# Values estimated by a neural network for possibly hypothetical materials (not first-principles results)

Q: What does ML-r2SCAN and r2SCAN+rVV10 give for Bi3AsSe6 (space group R-3m)?
A: The low-frequency dielectric constant is 98.

Task: estimate the ML-r2SCAN meta-GGA result for Na2Si2O5 (space group C2).
Answer: low-frequency dielectric constant 5.13

Q: What does ML-r2SCAN meta-GGA give for Cs2LiVO4 (space group Cmc2_1)?
A: The low-frequency dielectric constant is 7.8.

Q: What does ML-r2SCAN+U+rVV10 give for FeBr2·4H2O (space group P2_1/c)?
A: The low-frequency dielectric constant is 6.33.

Task: estimate the ML-r2SCAN meta-GGA result for Ba2TbNbO6 (space group I4/m).
Answer: low-frequency dielectric constant 44.1

Task: estimate the ML-r2SCAN+U and HSE06 result for Ba4Cr3O10 (space group I4/mmm).
Answer: low-frequency dielectric constant 30.9

Q: What does ML-r2SCAN and r2SCAN+rVV10 give for MgSe (space group C2/m)?
A: The low-frequency dielectric constant is 8.7.

Task: estimate the ML-r2SCAN+U result for Fe6CoTcBrO12 (space group P-1).
Answer: low-frequency dielectric constant 15.5